Estimates, from a fitted model

# ML-estimated band gap [electronvolts]; ML-estimated atomic volume Ω [Å³]; ML-estimated characteristic Debye temperature [K]
V₀.₈₄Mo₀.₁₆O₂ 0.75, 11.0, 552
Bi₂S₀.₈₅Te₀.₁₅I₂O₁₁ 3.62, 15.0, 228
CdSc₂S₃.₁₉Se₀.₈₁ 2.10, 23, 285
BaTi₂(PO₅)₂ 3.32, 13.1, 497
ScGaO₃ 4.93, 11.0, 614
Pb₀.₄Cd₀.₆I₂ 2.78, 38, 112
SiAg₂HgSe₄ 1.55, 25, 168
Rb₂Ni₃Se₄ 0.94, 25, 162
CePrS₃ 1.32, 24, 285
Cu1.57Bi0.43O 1.30, 14.7, 192
Ce₀.₉₅Yb₀.₀₅NbO₄ 3.39, 13.5, 403
Ba1.5Sr0.5CuCl2O2 2.08, 19.5, 273
Pb₀.₈₈Ge₀.₁₂S 1.02, 26, 182
AgRhS1.2O0.8 1.12, 15.8, 229
Y₀.₂Te₁.₈Os 0.17, 23, 247
In₆Te₇ 0.30, 31, 163
K₂Te₀.₈Ge₀.₂I₆ 1.40, 42, 112
Ca2TcB2H6Cl8 3.81, 17.7, 245
KGe₃P₃ 1.90, 24, 260
NaLaSi₀.₈Ge₀.₂S₄ 3.65, 23, 270
CsAl₈GaC₇N₈ 3.61, 13.3, 590
In0.8Ga0.15As0.2P0.85 1.38, 25, 300
TlPb₂F₅ 4.65, 18.5, 162
Li₄Mo₃Se₄ 1.00, 18.0, 243
Cd(CuS)₂ 1.61, 17.5, 252
Al₁.₉₆In₀.₀₄HgSe₄ 2.44, 25, 216
Ca₂CoBrO₃ 2.30, 14.9, 348
Si₀.₁Sn₀.₉O₂ 3.98, 11.5, 562
Eu₂Cu₂Sb₂Se₅ 1.19, 25, 198
NaY₀.₀₄Gd₀.₉₆ZnTe₃ 1.74, 30, 169
NdCo₃(BiO₃)₄ 1.62, 13.1, 316
Si₀.₁Ge₀.₉C 2.58, 12.0, 740